## La<sub>15</sub>LuSi<sub>24</sub>O<sub>72</sub> (P1, triclinic), Lu–Si antisite pair, charge: 0
ML-r2SCAN results
ΔE for site exchange of a nearby atom pair: 2.82 eV

## BaCeSb2 (R-3m)
ML-HSE06 results
electronic contribution to the dielectric constant: 14.2

## ScMn16AlZn2Ga2 (P3)
ML-r2SCAN results
remark: without LO-TO splitting
highest Γ-point phonon frequency: 294 cm^-1

## Zr2MoIn (Fm-3m), (110) surface
ML-r2SCAN results
surface energy σ: 1.73 J/m2

## Y5Ag9 (Pmma), (100) surface
ML-r2SCAN results
surface energy σ: 1.13 J/m2

## a-HfWO<sub>x</sub> (Hf:W = 76:24)
ML-r2SCAN results
remark: a learned potential made the glass
total dielectric constant (electronic + ionic): 16.2

## K<sub>x</sub>Ag<sub>1−x</sub>NbO<sub>3</sub> (x = 0.5)/LaScO<sub>3</sub> heterojunction, strained to NdGaO<sub>3</sub> (001)
an ML model of a dielectric-dependent hybrid + spin-orbit coupling results
remark: this method failed a lab check
valence band lineup (K<sub>0.5</sub>Ag<sub>0.5</sub>NbO<sub>3</sub> measured from LaScO<sub>3</sub>): 0.44 eV

## BaGa<sub>2</sub>SiS<sub>6</sub> (C2/c, monoclinic)
ML-r2SCAN+rVV10 results
electron effective mass m*: 0.74 m_e

## a-Si–O–H (76 at.% Si, 6 at.% O and 18 at.% H, mass density 2.268 g cm⁻³)
ML-r2SCAN+rVV10 results
remark: a learned potential made the glass
Young's modulus of elasticity: 95 GPa

## MnLiCoIr (Pmmm, orthorhombic)
ML-r2SCAN results
shear modulus of elasticity: 70 GPa

## ML ZrNCl on a Fe(110) electrode
ML-r2SCAN+rVV10 results
unrelaxed W<sub>sep</sub>: 0.44 J/m2

## BGaF<sub>6</sub> (0001) (R-3, rhombohedral)
ML-r2SCAN results
ionization potential (IP): 10.17 eV

## SrMgNi(VO<sub>4</sub>)<sub>2</sub> (C2/m, monoclinic), temp. 300 K
ML-r2SCAN+U results
isotope-pure lattice thermal conductivity (LTC): 2.40 W/(m K)

## KLuCdS<sub>3</sub> (Cmcm, orthorhombic), neutral sulfur vacancy (V<sub>S</sub>), sulfur-rich environment
ML-r2SCAN+rVV10 results
formation energy E<sub>f</sub>: 2.66 eV

## a-Ta–Si–C–H (12 at.% Ta, 23 at.% Si, 25 at.% C and 40 at.% H, mass density 2.484 g cm⁻³)
ML-r2SCAN+rVV10 results
remark: a learned potential made the glass
ΔE<sub>form</sub>: 0.01 eV/atom

## Th5Pd2Au (I4/mcm)
ML-r2SCAN results
bulk modulus B<sub>0</sub>: 85 GPa